YHBrF [R3m] by ML-r2SCAN+rVV10 → mh 1.4 mₑ
Mg₃Zn₅SiO₁₀ [Im-3m] by ML-r2SCAN → mh 1.5 mₑ
Mg₂NiCl₆ [P1] by ML-r2SCAN+U+rVV10 → mh 4 mₑ
NaLi₂Sm₂TlS₄O₁₇ [P2₁/m] by ML-r2SCAN → mh 8 mₑ
S14H16O3 [P21/m] by ML-r2SCAN+rVV10 → mh 7 mₑ
ZnAl₄O₇ [C2] by an ML model of a calculation of effective masses (r2SCAN on HSE06's structure, without spin-orbit coupling) → average hole effective mass 4 mₑ
La₂SbSe₅Br [Pnma] by ML-r2SCAN → mh 1.0 mₑ
Li₂HgGeSeBr₆ [I222] by ML-r2SCAN+rVV10 → mh 2.7 mₑ
Ca2SrCr2N6 [P6222] by ML-r2SCAN → mh 2.3 mₑ
CaMnSn₆Cl₁₆ [P-6m2] by ML-r2SCAN+rVV10 → mh 3.0 mₑ
Ba₂ZnCCl₂F₃ [Cmc2₁] by ML-r2SCAN → mh 9 mₑ
La₂Ag₂P₄Se₃S₉ [P-31c] by ML-r2SCAN+rVV10 → mh 2.6 mₑ